Estimates, from a fitted model

K₃Sr₉La₉As₁₆ is associated with an ML-estimated refractive index of 3.50.